Estimates from a network trained on simulations for materials that may not exist (not first-principles results).

triclinic Si19H17BrO2 (#2) by ML-r²SCAN+rVV10 → hole mass 2.45 m_e
rhombohedral SnBi7As3Se7 (#160) by ML-HSE06 with spin-orbit coupling where it matters, averaged at 300 K, over all directions → mean hole mass in HSE06 0.275 mₑ
monoclinic K3TlY2S6 (potassium thallium yttrium sulfide) (#12) by ML-r²SCAN+rVV10 → hole mass 1.48 m_e
monoclinic KTiAlSn7O18 (#3) by ML-r²SCAN → hole mass 5.6 m_e
triclinic P28H22N4 (#2) by ML-r²SCAN+rVV10 → hole mass 4.1 m_e
monoclinic Al2Te2ICl (#8) by ML-r²SCAN+rVV10 → hole mass 0.82 m_e
triclinic YPaPt2O8 (yttrium protactinium platinum oxide) (#1) by ML-r²SCAN → hole mass 2.78 m_e
tetragonal CeBiNS2 (#129) by ML-r²SCAN+rVV10 → hole mass 0.35 m_e
triclinic AgSnGeSbCl10 (#2) by ML-r²SCAN+rVV10 → hole mass 2.28 m_e
monoclinic Cs2CaH4 (cesium calcium hydride) (#4) by ML-HSE06 with spin-orbit coupling where it matters, averaged at 300 K, over all directions → mean hole mass in HSE06 2.57 mₑ
tetragonal SrTbGe2RhO7 (#82) by ML-r²SCAN+U → hole mass 4.8 m_e
monoclinic BaNaBeAlH8 (#4) by ML-r²SCAN → hole mass 1.73 m_e
monoclinic Cs2WBr4F2 (#15) by ML-r²SCAN+U+rVV10 → hole mass 9.2 m_e
monoclinic Rb2Li2NpO4 (rubidium lithium neptunium oxide) (#12) by ML-r²SCAN → hole mass 33 m_e
trigonal AgCdRhF6 (silver cadmium rhodium fluoride) (#163) by ML-r²SCAN → hole mass 6.8 m_e
orthorhombic BaIn2Te4 (barium indium telluride) (#62) by ML-r²SCAN+rVV10 → hole mass 0.70 m_e
tetragonal CsNb5Si2O17 (#86) by an ML model of a calculation of effective masses (r²SCAN on HSE06's structure, without spin-orbit coupling) → mean hole mass 6.3 mₑ
rhombohedral LiSrPuO5 (lithium strontium plutonium oxide) (#146) by ML-r²SCAN → hole mass 5.2 m_e
monoclinic Cu7Ag14HgAs7S29 (#5) by ML-r²SCAN+rVV10 → hole mass 1.50 m_e
rhombohedral Tl3CuTe2 (thallium copper telluride) (#167) by ML-r²SCAN+rVV10 → hole mass 0.41 m_e
hexagonal BaHfMgSe2S2 (#176) by ML-r²SCAN+rVV10 → hole mass 0.87 m_e
orthorhombic SrBe2Ge2Se7 (#31) by ML-r²SCAN → hole mass 1.18 m_e
monoclinic K3NaMg2Cl8 (potassium sodium magnesium chloride) (#4) by ML-r²SCAN+rVV10 → hole mass 6.7 m_e
tetragonal Ba5Ho8Mn4O21 (barium holmium manganese oxide) (#87) by ML-r²SCAN+U → hole mass 24.6 m_e